Sc3Sb2As (P-3m1)
functional: ML-r2SCAN+rVV10
plasma frequency ω$_{p}$: 2.70 eV

NaMg4Ag3Sb4 (P-43m)
functional: ML-GW (G₀W₀@r2SCAN)
estimated VBM–CBM gap: 0.59 eV